Estimated by a model fitted to DFT

Pnma MoO3(100) on R-3m RbHoS2(11-20) by ML-predicted r²SCAN+rVV10 -> W_sep 0.51 J/m2
Ti3AlC2 (0001) with an Ir3Si (101) overlayer by ML-predicted r²SCAN+rVV10 -> W_sep 6.24 J/m2
KDyS2 (10-14) with a NbRu (111) overlayer by ML-predicted r²SCAN+rVV10 (remark: this method failed a lab check: work of separation) -> W_sep 1.83 J/m2
Pm-3m KTaO3(110) on R-3m KErS2(10-14) by ML-predicted r²SCAN+rVV10 -> W_sep 0.75 J/m2
Pmmn Ag3Sn(021) on P42/mnm RuO2(100) by ML-predicted r²SCAN+rVV10 -> W_sep 1.21 J/m2
WSe2 (0001) with a HoHg (110) overlayer by ML-predicted r²SCAN+rVV10 (remark: this method failed a lab check: work of separation) -> W_sep 0.99 J/m2
Im-3m Ta(110) on Pm-3m LaPb3(111) by ML-predicted r²SCAN+rVV10 -> W_sep 2.53 J/m2
Cu3Al (021) with a LuS (100) overlayer by ML-predicted r²SCAN+rVV10 -> W_sep 1.89 J/m2
TiSb2 (110) with a Ru2B3 (10-12) overlayer by ML-predicted r²SCAN+rVV10 -> W_sep 3.13 J/m2
ThO2 (110) with a KH (110) overlayer by ML-predicted r²SCAN+rVV10 -> W_sep 1.1 J/m2
P-4m2 InGaP2(001) [zincblende (100)] on Fm-3m LiF(100) by ML-predicted r²SCAN+rVV10 -> W_sep 0.37 J/m2
YSe (100) with a HfIr3 (100) overlayer by ML-predicted r²SCAN+rVV10 -> W_sep 3.54 J/m2
NiSi (111) with a HoTe (100) overlayer by ML-predicted r²SCAN+rVV10 -> W_sep 2.01 J/m2
CaAl4O7 (100) with a hexagonal Co (0001) overlayer by ML-predicted r²SCAN+rVV10 (remark: this method failed a lab check: work of separation) -> W_sep 0.78 J/m2
RhSi (110) with a NiSi2 (110) overlayer by ML-predicted r²SCAN+rVV10 -> W_sep 2.36 J/m2
Pr2O2Se (0001) with a Cs2S3 (110) overlayer by ML-predicted r²SCAN+rVV10 -> W_sep 0.34 J/m2
PbS (100) with a ScAl3 (100) overlayer by ML-predicted r²SCAN+rVV10 (remark: this method failed a lab check: work of separation) -> W_sep 1.67 J/m2
CdAs2O6 (10-12) with an In (001) overlayer by ML-predicted r²SCAN+rVV10 (remark: this method failed a lab check: work of separation) -> W_sep 1.47 J/m2
BaI2 (101) with a RbI (110) overlayer by ML-predicted r²SCAN+rVV10 -> W_sep 0.32 J/m2
Cs2GeF6 (111) with a MoP (10-11) overlayer by ML-predicted r²SCAN+rVV10 (remark: this method failed a lab check: work of separation) -> W_sep 0.43 J/m2
Fm-3m NiSi2(111) on P4/mbm Ta3B2(110) by ML-predicted r²SCAN+rVV10 -> W_sep 3.85 J/m2
Rh (001)/wolframite-structured InTaO4 (010) by ML-predicted r²SCAN+rVV10 (remark: this method failed a lab check: a work of adhesion's change between two substrates) -> W_sep 1.8 J/m2
P63/mmc ZrNi3(0001) on Pm-3m PrB6(111) by ML-predicted r²SCAN+rVV10 -> W_sep 2.79 J/m2
CaAg (001) with a CoB (210) overlayer by ML-predicted r²SCAN+rVV10 -> W_sep 2.44 J/m2
Zn(0001) on LaInO3(100) (orthorhombic perovskite structure) by ML-predicted r²SCAN+rVV10 (remark: this method failed a lab check: a work of adhesion's change between two substrates) -> W_sep 1.06 J/m2
Ag2SO4 (011) with a MoB2 (10-14) overlayer by ML-predicted r²SCAN+rVV10 (remark: this method failed a lab check: work of separation) -> W_sep 1.54 J/m2
Hf(0001) on Ti-ended Ti5Si3(10−11) (Mn5Si3 structure) by ML-predicted r²SCAN+rVV10 (remark: this method has passed no lab check, and failed one on pairs that react) -> W_sep 3.73 J/m2
P6/mmm ThNi2(0001) on Fm-3m Pb(100) by ML-predicted r²SCAN+rVV10 -> W_sep 2.38 J/m2
P63mc Ru7B3(0001) on Fm-3m Mg2Si(111) by ML-predicted r²SCAN+rVV10 (remark: this method failed a lab check: work of separation) -> W_sep 3.22 J/m2
CoGa (110) with a CuTe (001) overlayer by ML-predicted r²SCAN+rVV10 -> W_sep 1.12 J/m2
Ta (110) with a ScRh3 (110) overlayer by ML-predicted r²SCAN+rVV10 -> W_sep 5.45 J/m2
LiRhO2 (10-14) with a Sr (10-11) overlayer by ML-predicted r²SCAN+rVV10 (remark: this method failed a lab check: work of separation) -> W_sep 2.3 J/m2